{"compound": "Al2SiO5", "space_group": "Imm2", "system": "neutral V_O defect, O-rich chemical potentials", "method": "ML-r²SCAN", "defect formation energy [eV]": 6.03}
{"compound": "As2S9", "space_group": "I213", "method": "ML-r2SCAN, without spin-orbit coupling, over all directions", "electron effective mass m* [m_e]": 2.52}
{"compound": "a-Se46Te27W27", "method": "ML-r2SCAN+rVV10", "remark": "a learned potential made the glass", "Young's modulus [GPa]": 32.6}
{"compound": "4H-SiC with an amorphous La0.6P0.4Se1.16N0.5 overlayer", "method": "ML-r2SCAN with hybrid band edges", "remark": "a learned potential made the glass; this method failed a lab check", "barrier height for electrons going from 4H-SiC to La0.6P0.4Se1.16N0.5 [eV]": 0.54}
{"compound": "MoSe2 monolayer with an amorphous Al0.8Si0.2O1.6 overlayer", "method": "ML-r2SCAN with hybrid band edges", "remark": "a learned potential made the glass; this method failed a lab check", "barrier height for electrons going from MoSe2 to Al0.8Si0.2O1.6 [eV]": 1.81}
{"compound": "LaS/6H-SiC(000-1) Schottky contact", "method": "ML-r²SCAN", "interfacial energy [J/m²]": 2.06}
{"compound": "amorphous Si79Mg17Sr4 oxide", "method": "ML-r²SCAN", "remark": "a learned potential made the glass", "estimated electronic gap counting tail states [eV]": 4.49}
{"compound": "Sr14Ga7Ni5Ir7Pd3", "space_group": "P21/m", "method": "ML-r²SCAN", "enthalpy of formation [eV/atom]": -0.49}
{"compound": "ScPdAg", "space_group": "Cmcm", "method": "ML-r²SCAN", "bulk resistivity at room temperature [micro-ohm cm]": 16.9}
{"compound": "Al7Zn2Si8Te7S2", "space_group": "P-1", "method": "ML-r²SCAN", "electron effective mass m* [m_e]": 0.77}
{"compound": "W5In3", "space_group": "P4/mmm", "system": "(101) surface", "method": "ML-r²SCAN", "WF [eV]": 4.30}
{"compound": "orthorhombic CaTiO3(100) contacted by rhombohedral PtTe(0001)", "method": "ML-r2SCAN+rVV10 with HSE06 band edges", "remark": "this method failed a lab check", "Schottky barrier height for electrons [eV]": 1.04}